A fitted model's guesses.

CdSe/In0.125Al0.125Ga0.75Sb heterojunction, strained to GaSb (001); ML-HSE06+SOC (remark: this method failed a lab check); valence band offset ΔE_v (positive if lower in In0.125Al0.125Ga0.75Sb): -1.43 eV
In0.6875Ga0.3125As0.8125P0.1875/GaAsSb (68.75% Sb) heterojunction, strained to In0.4375Ga0.5625As (110); ML-HSE06+SOC (remark: this method failed a lab check); valence band offset ΔE_v (positive if lower in GaAs0.3125Sb0.6875): -0.63 eV